Surrogate-model predictions

CsBr(110)/CsAuCl3(112) was studied in surrogate r2SCAN+rVV10, where its work of separation equals 0.2 J/m².
TiSi2(001) [Fddd]/ScPt(111) was studied in surrogate r2SCAN+rVV10, where its work of separation equals 3.3 J/m².
Ru5Si3(010)/Au(110) was studied in surrogate r2SCAN+rVV10, where its work of separation equals 3.1 J/m².
Within surrogate r2SCAN+rVV10, TaNi3(001)/Au(110) is found to have a work of separation of 3.5 J/m².
Within surrogate r2SCAN+rVV10, Pm-3m ZrRu(100) on Pm-3m SrMg(111) is found to have a work of separation of 3.3 J/m².
Within surrogate r2SCAN+rVV10, Ta2C(01-11)/ZrSe3(001) (remark: this method failed a lab check: work of separation) is found to have a work of separation of 1.7 J/m².
TiAl3(001)/SrZnF4(001) was studied in surrogate r2SCAN+rVV10 (remark: this method failed a lab check: work of separation), where its work of separation equals 1.2 J/m².
Within surrogate r2SCAN+rVV10, CaWO4(001)/CaTiO3(010) is found to have a work of separation of 1.5 J/m².
β-Co(110)/Ti5Si3(10-10) was studied in surrogate r2SCAN+rVV10, where its work of separation equals 4.7 J/m².
Within surrogate r2SCAN+rVV10, ZnSe(110)/NbFeSb(110) is found to have a work of separation of 1.9 J/m².
Pm-3n V3Sb(100) on Pm-3n V3Si(100) was studied in surrogate r2SCAN+rVV10, where its work of separation equals 5 J/m².
a Tl(0001)/B-terminated ReB2(0001) stack was studied in surrogate r2SCAN+rVV10 (remark: this method has passed no lab check, and failed one on pairs that react), where its work of separation equals 1 J/m².
Within surrogate r2SCAN+rVV10, K(111)/AuZn(111) is found to have a work of separation of 1.4 J/m².
Within surrogate r2SCAN+rVV10, Pm-3m PaIr3(111) on P4/mmm TiAl(001) is found to have a work of separation of 5 J/m².
I4/mcm Pt3Ge(112) on Pnma PtGe(001) was studied in surrogate r2SCAN+rVV10, where its work of separation equals 2.8 J/m².
Within surrogate r2SCAN+rVV10, a Zr(0001)/SnO2(100) stack (remark: this method failed a lab check: a work of adhesion's change between two substrates) is found to have a work of separation of 5.5 J/m².
Within surrogate r2SCAN+rVV10, TiAl(101) on ZnF2(100) (rutile structure) (remark: this method has passed no lab check, and failed one on pairs that react) is found to have a work of separation of 2.1 J/m².
Within surrogate r2SCAN+rVV10, P4/mmm SrNb4O6(001) on C2/c Li3TaO4(001) (remark: this method failed a lab check: work of separation) is found to have a work of separation of 1.9 J/m².
cubic NbN(100)/SrSi6N8(010) was studied in surrogate r2SCAN+rVV10 (remark: this method failed a lab check: work of separation), where its work of separation equals 1.8 J/m².
Within surrogate r2SCAN+rVV10, OsP2(010)/CaZn2P2(10-11) is found to have a work of separation of 0.8 J/m².
a Ta(110)/LaInO3(001) stack was studied in surrogate r2SCAN+rVV10 (remark: this method failed a lab check: a work of adhesion's change between two substrates), where its work of separation equals 3.7 J/m².
MgH2(110)/Cu2CdGeTe4(001) was studied in surrogate r2SCAN+rVV10, where its work of separation equals 0.6 J/m².
P-3m1 La2O2S(01-11) on P4mm BaTiO3(100) was studied in surrogate r2SCAN+rVV10, where its work of separation equals 1.6 J/m².
Within surrogate r2SCAN+rVV10, NaCl(110)/Ge(110) is found to have a work of separation of 0.6 J/m².
Within surrogate r2SCAN+rVV10, β-Co(111)/SrZn2As2(0001) (remark: this method failed a lab check: work of separation) is found to have a work of separation of 2 J/m².
a Nb(110)/MoN(0001) stack was studied in surrogate r2SCAN+rVV10 (remark: this method has passed no lab check, and failed one on pairs that react), where its work of separation equals 5 J/m².
Within surrogate r2SCAN+rVV10, Ni3C(11-23)/Nb3Si2(100) is found to have a work of separation of 4.6 J/m².
Within surrogate r2SCAN+rVV10, PdAs2(111)/Ta4AlC3(0001) is found to have a work of separation of 3.6 J/m².
Within surrogate r2SCAN+rVV10, I41/a CaZnF4(112) on Fm-3m GeTe(111) is found to have a work of separation of 0.4 J/m².
Fd-3m ScNi2(110) on P2/c ZnWO4(010) was studied in surrogate r2SCAN+rVV10 (remark: this method failed a lab check: work of separation), where its work of separation equals 2.1 J/m².
P4/mmm NbRu(111) on Fm-3m PbS(100) was studied in surrogate r2SCAN+rVV10 (remark: this method failed a lab check: work of separation), where its work of separation equals 2.4 J/m².
a Pb(111)/diamond-type C(110) stack was studied in surrogate r2SCAN+rVV10 (remark: this method failed its lab check), where its work of separation equals 2.1 J/m².